Properties predicted by machine learning for materials that may not exist (not first-principles results):

At the ML-r2SCAN+rVV10 level, tetragonal Bi2O2Te(112)/tetragonal Ba2OTe(001) (remark: this method failed a lab check) shows an ideal work of separation (W_sep) of 0.5 J m⁻². At the ML-r2SCAN+rVV10 level, I4/mcm Hf2Ge(101) on I41/amd Mo2N(001) (remark: this method failed a lab check) shows an ideal work of separation (W_sep) of 3.6 J m⁻². According to ML-r2SCAN+rVV10, trigonal SrMg2As2(0001)/tetragonal TmOI(001) (remark: this method failed a lab check) has an ideal work of separation (W_sep) of 0.3 J m⁻². According to ML-r2SCAN+rVV10, Fm-3m SrF2(110) on P63/mmc Re(0001) (remark: this method failed a lab check) has an ideal work of separation (W_sep) of 0.8 J m⁻². According to ML-r2SCAN+rVV10, I-4 Ni3P(110) on Aea2 Si2CN4(100) (remark: this method failed a lab check) has an ideal work of separation (W_sep) of 1.3 J m⁻². According to ML-r2SCAN+rVV10, C15 ScNi2(110)/orthorhombic NiGe(101) (remark: this method failed a lab check) has an ideal work of separation (W_sep) of 3.8 J m⁻². According to ML-r2SCAN+rVV10, rhombohedral Ba3As2O8(0001)/cubic YB6(111) (remark: this method failed a lab check) has an ideal work of separation (W_sep) of 0.6 J m⁻². According to ML-r2SCAN+rVV10, hexagonal GaS(0001)/cubic Si(100) (remark: this method failed a lab check) has an ideal work of separation (W_sep) of 0.3 J m⁻². At the ML-r2SCAN+rVV10 level, Fm-3m PtSn2(111) on P-6m2 WN(0001) (remark: this method failed a lab check) shows an ideal work of separation (W_sep) of 3.0 J m⁻². At the ML-r2SCAN+rVV10 level, zinc-blende ZnTe(110)/orthorhombic RuAs2(101) (remark: this method failed a lab check) shows an ideal work of separation (W_sep) of 1.0 J m⁻². According to ML-r2SCAN+rVV10, P-3m1 SrMg2Bi2(0001) on Pnnm FeAs2(010) (remark: this method failed a lab check) has an ideal work of separation (W_sep) of 0.9 J m⁻². At the ML-r2SCAN+rVV10 level, anti-PbCl2-type Cs2S(001)/tetragonal K2MgH4(001) (remark: this method failed a lab check) shows an ideal work of separation (W_sep) of 0.2 J m⁻². According to ML-r2SCAN+rVV10, tetragonal WO3(001)/tetragonal CuInSe2(110) (remark: this method failed a lab check) has an ideal work of separation (W_sep) of 0.5 J m⁻². At the ML-r2SCAN+rVV10 level, defect chalcopyrite ZnAl2Se4(001)/orthorhombic Sb2S3(100) (remark: this method failed a lab check) shows an ideal work of separation (W_sep) of 0.4 J m⁻². At the ML-r2SCAN+rVV10 level, cubic ScPt3(100)/hexagonal V2AlC(0001) (remark: this method failed a lab check) shows an ideal work of separation (W_sep) of 5.7 J m⁻². According to ML-r2SCAN+rVV10, cubic FeSi(100)/cubic BAs(100) (remark: this method failed a lab check) has an ideal work of separation (W_sep) of 2.7 J m⁻². At the ML-r2SCAN+rVV10 level, Pnma GeS(100) on C2/m Sc2Si2O7(110) (remark: this method failed a lab check) shows an ideal work of separation (W_sep) of 0.4 J m⁻². At the ML-r2SCAN+rVV10 level, tetragonal NbP(001)/orthorhombic PtSi(101) (remark: this method failed a lab check) shows an ideal work of separation (W_sep) of 4.0 J m⁻². At the ML-r2SCAN+rVV10 level, rhombohedral InSe(0001)/tetragonal SnO2(101), coincidence cell 2 (remark: this method failed a lab check) shows an ideal work of separation (W_sep) of 0.4 J m⁻². According to ML-r2SCAN+rVV10, tetragonal Sn(110)/zinc-blende ZnTe(110) (remark: this method failed a lab check) has an ideal work of separation (W_sep) of 0.6 J m⁻². According to ML-r2SCAN+rVV10, Fm-3m LiH(100) on R-3m CsScO2(10-14) (remark: this method failed a lab check) has an ideal work of separation (W_sep) of 0.5 J m⁻². At the ML-r2SCAN+rVV10 level, orthorhombic BaTiO3(010)/spinel ZnAl2S4(110) (remark: this method failed a lab check) shows an ideal work of separation (W_sep) of 1.1 J m⁻². At the ML-r2SCAN+rVV10 level, tetragonal Ba2Nb5O9(001)/tetragonal CdGeAs2(100) (remark: this method failed a lab check) shows an ideal work of separation (W_sep) of 1.0 J m⁻². At the ML-r2SCAN+rVV10 level, tetragonal AlGaAs2(112) [zincblende (110)]/cubic Rb2PtCl6(111) (remark: this method failed a lab check) shows an ideal work of separation (W_sep) of 0.3 J m⁻².